{"formula": "Ca6GeO8", "sg": "Pnma", "xc": "ML-DFT (r2SCAN)", "shear modulus [GPa]": 63}
{"formula": "La9InFeNi13", "sg": "I4/mcm, tetragonal", "xc": "ML-DFT (r2SCAN)", "shear modulus [GPa]": 21.6}
{"formula": "CuPdRhS4", "sg": "Imma", "xc": "ML-DFT (r2SCAN)", "shear modulus [GPa]": 45.2}
{"formula": "GdMgGe2RuO9", "sg": "P-1, triclinic", "xc": "ML-DFT (r2SCAN)", "shear modulus [GPa]": 67}